We used a machine-learned model to estimate what the named method would give for every value below; these are not calculations or measurements. Some random noise has been added.

The ML-estimated HSE06 binding energy (energy released when two neutral defects form a neutral pair) for substitutional Sn on the Si site adjacent to one Ru atom in place of a host Ge atom in SiGe, ordered as zinc blende (the real alloy is random) is 0.01 eV.
Density functional theory with ML-estimated r2SCAN+rVV10 puts the relaxed separation work (lower of the values for leaving the impurity on the film or on the substrate) for Na(110) on corundum-type Al2O3(0001) with 6.1 atoms/nm² of Mn between them (remark: this method failed a lab check: a work of adhesion's change between two substrates) at 0.9 J/m².
[ML-estimated HSE06] The pair binding energy (neutral charge states, negative if unbound) for Ni at a site normally held by Ge and the Ru interstitial side by side in SiGe is 1.63 eV.
The table lists the ML-estimated HSE06 defect-pair binding energy for Bi at a site normally held by Si with the Se-on-Ge substitution as its nearest neighbour in SiGe (F-43m) (remark: all defects neutral) as 1.21 eV.
The ML-estimated r2SCAN prediction for the impurity-modified work of separation of a film of Mo(110) on V-ended V3Si(001) (A15 structure) with N at 11.5 atoms per nm² at the interface (remark: not checked against measurements) is about 3.09 J/m².
The table lists the ML-estimated r2SCAN interface segregation energy (lowest-energy interface site minus semiconductor bulk site) for the Ni3B/Si(110) interface with Al occupying one Si site (remark: an idealized interface) as -1.4 eV.
Within the ML-estimated r2SCAN approximation, the minimum segregation energy (interface minus semiconductor interior, at the most favourable site) for F at an interstitial site at an interface site in the Sr5Ge3/Si(110) stack (remark: an idealized interface) takes the value about -3.9 eV.
Entry for interstitial Ru placed at the TaB2-on-Si(110) interface (remark: an idealized interface): ML-estimated r2SCAN minimum segregation energy (interface minus semiconductor interior, at the most favourable site) = -2.20 eV.
Our ML-estimated HSE06 estimate of the defect-pair binding energy for Li on the Ge sublattice directly beside the Mn-on-Ge substitution in SiGe, ordered as zinc blende (the real alloy is random) (remark: all defects neutral) is about 1.09 eV.
The predicted defect-defect binding energy for the nearest-neighbour pair of S at an interstitial site and interstitial N in Al2O3 (C2/m) (remark: all defects neutral), using ML-estimated HSE06, is 2.39 eV.
The entry for a single Cr interstitial and Na on the Sn sublattice in adjacent positions in the SnO2 lattice records the ML-estimated HSE06 binding energy (separated minus paired, all defects neutral) as 6.4 eV.
With exchange and correlation described by ML-estimated r2SCAN+rVV10, the relaxed interfacial work of separation for the Os(0001)-on-B-ended ScB2(0001) (aluminium diboride structure) interface carrying a sheet density of 1.0e15 Cl atoms per cm² (remark: this method has passed no lab check, and failed one on pairs that react) is 0.9 J/m2.
When a single Mo interstitial at the interface of TiCr2 (relaxed from COD 1525361) on Si(111) (remark: an idealized interface) is treated with ML-estimated r2SCAN, the best-site segregation energy is about -2.65 eV.
We consider In occupying one Ge site at the YC2 (relaxed from COD 1532420)/Ge(111) interface (remark: an idealized interface), for which the ML-estimated r2SCAN interface segregation energy is -1.30 eV.
ML-estimated HSE06 | silicon containing interstitial Au attached to a cluster of two In substituted next to a vacancy (remark: all defects neutral) | interstitial-to-cluster binding energy | 3.93 eV
The interfacial work of separation that ML-estimated r2SCAN assigns to the Rh(111)/BeAl2O4(100) (olivine structure) stack with 1/2 ML of Mg between the layers (remark: not checked against measurements) is about 2.38 J/m².
